crystal	space group	functional	valence spin splitting [meV]
Mg4TeO3	#13	ML-r2SCAN+SOC	0.00
CaAl2Se2S2	#4	ML-r2SCAN+SOC	2.17
Ga2Al2As2S9	#55	ML-r2SCAN+SOC	0.00
Co(NH3)CN	#57	ML-r2SCAN+SOC	0.00